Surrogate-model predictions for known or invented materials (not simulated directly)

an ML model of a learned potential predicts that a-Si0.58Mg0.42O0.823N0.505 has a mass per unit volume of 2.78 g/cm3.
an ML model of a learned potential gives amorphous Sb7Si11S62Se20 a mass per unit volume of 2.65 g/cm3.
an ML model of a learned potential predicts that amorphous Al70Si20Y10 oxide has a mass per unit volume of 3.04 g/cm3.
an ML model of a learned potential gives amorphous 60.9SiO2–14.9Al2O3–24.1TiO2 (mol%) a mass per unit volume of 2.55 g/cm3.
an ML model of a learned potential gives amorphous 45.8Ta2O5–38.2SiO2–6.9Y2O3–9.2TiO2 (mol%) a mass per unit volume of 5.43 g/cm3.
an ML model of a learned potential predicts that amorphous 59.2SiO2–23.2La2O3–17.6Al2O3 (mol%) has a mass per unit volume of 3.92 g/cm3.
an ML model of a learned potential gives a-Sb26Se74 a mass per unit volume of 4.98 g/cm3.
an ML model of a learned potential predicts that a-Sb28Ge12Si7S45Se8 has a mass per unit volume of 3.76 g/cm3.
an ML model of a learned potential gives a-Ge44As4S52 a mass per unit volume of 3.45 g/cm3.
an ML model of a learned potential gives amorphous As86Mg14 oxynitride with 29% N a mass per unit volume of 3.94 g/cm3.
an ML model of a learned potential predicts that amorphous Si45Al37Y18 oxynitride with 40% N has a mass per unit volume of 3.37 g/cm3.
an ML model of a learned potential predicts that amorphous 96.9GeO2–3.1Sc2O3 (mol%) has a mass per unit volume of 3.17 g/cm3.
an ML model of a learned potential gives a-Si14Ge19S67 a mass per unit volume of 2.01 g/cm3.
an ML model of a learned potential gives amorphous Si50Y40Ta10 oxynitride with 40% N a mass per unit volume of 4.55 g/cm3.
an ML model of a learned potential predicts that a-Y0.67Si0.33O1.45N0.143 has a mass per unit volume of 4.44 g/cm3.
an ML model of a learned potential gives amorphous 76.5SiO2–17.6Ta2O5–5.9TiO2 (mol%) a mass per unit volume of 3.66 g/cm3.